Rough figures, taken from calculations and perturbed at random.

System: a magnesium atom occupying a silicon lattice site paired with an aluminum atom occupying a silicon lattice site in β-silicon nitride; functional: approximate hybrid DFT (HSE06); (-/2-) double acceptor level below the conduction band: about 4.16 eV.
The approximate hybrid DFT (HSE06) functional places the (2-/3-) triple acceptor level below the conduction band for an oxygen divacancy in tetragonal zirconium silicate (I4<sub>1</sub>/amd, #141) at 0.72 eV.
In approximate hybrid DFT (HSE06), the (2+/+) double donor level below the conduction band associated with an oxygen divacancy in zircon-type hafnium silicate is 3.51 eV.
Method: approximate hybrid DFT (HSE06); property: (3+/+) transition level below the conduction band; structure: the oxygen self-interstitial paired with a tungsten atom occupying an indium lattice site in bixbyite indium oxide (Ia-3, #206); value: about 1.70 eV.
At the approximate hybrid DFT (HSE06) level, the (0/-) acceptor level below the conduction band for a carbon interstitial defect paired with a substitutional indium impurity in diamond cubic silicon (Fd-3m, #227) is 0.3 eV.
Checked the approximate hybrid DFT (HSE06) (+/0) donor level below the conduction band for a magnesium atom occupying a zirconium lattice site paired with an aluminum atom occupying a zirconium lattice site in monoclinic zirconia (P2<sub>1</sub>/c, #14) (remark: the host may rearrange around Al_Zr–Mg_Zr(+1); the host may rearrange around Al_Zr–Mg_Zr(0)) and got about 4.44 eV.
If you need the (-/3-) transition level below the conduction band for an oxygen vacancy paired with an yttrium atom occupying a zirconium lattice site in monoclinic ordered Hf<sub>0.5</sub>Zr<sub>0.5</sub>O<sub>2</sub> (Pc, #7, chemically ordered alloy), approximate hybrid DFT (HSE06) gives about 0.31 eV.
The short answer is that the approximate hybrid DFT (HSE06) (2+/0) transition level below the conduction band for a tellurium atom occupying a phosphorus lattice site paired with a sulfur atom occupying a phosphorus lattice site in 3C-gallium phosphide (remark: the host may rearrange around S_P–Te_P(0)) is about 0.88 eV.
The approximate hybrid DFT (HSE06) result for the (0/-) acceptor level below the conduction band of a sodium interstitial defect paired with a substitutional platinum impurity in silicon-I is about 0.42 eV.
The predicted (3+/2+) triple donor level below the conduction band for an oxygen atom occupying a carbon lattice site paired with a nitrogen atom occupying a carbon lattice site in 4H-silicon carbide, using approximate hybrid DFT (HSE06), is about 2.03 eV.
If you need the (-/3-) transition level below the conduction band for a phosphorus atom occupying a silicon lattice site paired with a carbon atom occupying an oxygen lattice site in α-quartz silica (P3<sub>2</sub>21, #154) (remark: C_O–P_Si(-1) is lower with its parts further apart; C_O–P_Si(-3) has rearranged away from the named sites; the host may rearrange around C_O–P_Si(-3); C_O–P_Si(-3) may not be converged; at or just beyond a band edge in HSE06), approximate PBE0 gives -0.26 eV.
When Ge on La's site next to a vacancy of O in hexagonal La2O3 (P-3m1) is treated with approximate hybrid DFT (HSE06), the (-/3-) transition level below the conduction band is about 1.01 eV.
